# Predictions of a model fitted to DFT for possibly hypothetical materials

copper neptunium fluoride (CuNpF6) in P-1, triclinic / ML-r2SCAN / B0 27.6 GPa